According to ML-r2SCAN meta-GGA, titanium monohydride in No. 225 has a formation energy from the elements of -0.4 eV atom⁻¹. At the ML-r²SCAN+rVV10 level, the barium gallium selenide BaGaSe4 in No. 15 shows a formation energy from the elements of -1.1 eV atom⁻¹. According to ML-r²SCAN+rVV10 with HSE06 band edges, the SnSe (010) [Cmcm]/InP (110) [F-43m] interface has a hole barrier from SnSe into InP of 0.7 eV. According to ML-r2SCAN meta-GGA, Rb2ScPuO6 in Fm-3m has a hole effective mass mp* of 3.0 m_0.